Approximate values from a learned model for materials that may not exist (not simulated directly):

crystal & symmetry & theory & daylight through a 10 nm film [%] \\
\hline
RhYC2 & Amm2, orthorhombic & ML-r2SCAN meta-GGA & 33.2 \\
TiNb7Cu8Ge16Pd32 & R-3m, rhombohedral & ML-r2SCAN meta-GGA & 22.3 \\
Si4Ni2MoRu6W5 & R3m & ML-r2SCAN meta-GGA & 13.6 \\
ZrCeY2P4 & P2/m, monoclinic & ML-r2SCAN meta-GGA & 38.4 \\
Sr2Cu6As3 & P-62m & ML-r2SCAN meta-GGA & 30.9 \\
Ti4Ru3Pd & Pmmm & ML-r2SCAN meta-GGA & 16.4 \\
Pd4Ti3Ge2 & P-3m1, trigonal & ML-r2SCAN meta-GGA & 23.6 \\
Al5Ta4Ag & P4/mmm & ML-r2SCAN meta-GGA & 23.2 \\